monoclinic KPu(VO4)2 (No. 12) was studied in ML-DFT-r2SCAN, where its estimated electronic band gap equals 1.13 eV.

orthorhombic Zr6CuSi8Se2S2 (No. 38) was studied in ML-DFT-r2SCAN, where its compression modulus equals 123 GPa.

Within ML-r2SCAN+rVV10, Cs12Sr2Ag3P7Au4 (C2/m) is found to have a ΔHf of -0.58 eV atom⁻¹.

Within ML-DFT-r2SCAN, the tetragonal Fe12Ni3B8Pt9(100) surface (No. 81) is found to have a surface energy γ of 2.11 J/m2.

Within ML-RPBE, the tetragonal Ce3MgN4(001) surface (No. 123) is found to have a ΔE_O (RPBE) of -0.85 eV.

Within ML-DFT-r2SCAN, Pb on ZnO(000-1) is found to have an interfacial energy γ of 0.80 J/m2.

a-Ta0.55As0.25Se0.07S0.13 was studied in ML-r2SCAN+rVV10 (remark: a learned potential made the glass), where its mass density equals 11.59 g cm⁻³.

the cadmium sulfide (10-10) (P6_3mc)/Ba2ZnO3(001) (C2/c) heterojunction was studied in ML-r2SCAN+rVV10 with HSE06 band edges, where its band offset VBM(film) − VBM(substrate) equals 0.31 eV.

Within ML-DFT-r2SCAN, orthorhombic La4Mo4O11 (No. 55) is found to have a compression modulus of 154 GPa.

Within ML-DFT-r2SCAN, the trigonal TcMoAuO6(10-10) surface (No. 165) (from the bulk band edges) is found to have an ionization potential (IP) of 6.26 eV.

Within ML-DFT-r2SCAN, the (20-1) surface of Sr2AgPuO6 (C2/m) is found to have a surface energy γ of 0.64 J/m2.

Within an ML model of a dielectric-dependent hybrid + spin-orbit coupling, the β-AlGa0.75In0.25O3/β-Al0.25In0.25Ga1.5O3 interface on β-Al0.75In0.5Ga0.75O3(010) (remark: this method failed a lab check) is found to have a band offset VBM(first layer) − VBM(second layer) of -0.10 eV.